All values below are estimates from a machine-learned model of what the named method would give, not calculations or measurements. Some random noise has been added.

System: the defect in silicon made by adding an interstitial F atom to a vacant site bordered by one N in substitutional positions; functional: ML-predicted HSE06; incremental binding energy (separate cluster and interstitial minus the combined complex, all neutral): 3.1 eV.
In the case of the nearest-neighbour configuration of H at a site normally held by O and Se at a site normally held by O in polar orthorhombic HfO2, the pair dissociation energy (energy needed to split the neutral pair into isolated neutral defects) from ML-predicted HSE06 is 0.5 eV.
Here the defect-pair binding energy for an interstitial Cu atom with the Br_N substitutional defect as its nearest neighbour in BN (P63/mmc) (remark: all defects neutral) is given by ML-predicted HSE06 as 2.5 eV.
Checked the ML-predicted HSE06 binding energy (cost of moving the two defects far apart, all species neutral) for Te at a site normally held by Se with Be at a site normally held by Zn as its nearest neighbour in ZnSe (F-43m) and got 0.4 eV.
Within the ML-predicted HSE06 approximation, the binding energy (energy released when two neutral defects form a neutral pair) for 4H-SiC with Pd substituting for Si sitting right next to Ge substituting for Si takes the value 0.9 eV.
The short answer is that the ML-predicted HSE06 neutral-pair binding energy for orthorhombic Si2N2O with one Na atom in place of a host Si atom sitting right next to the Cu_i defect is 7.2 eV.
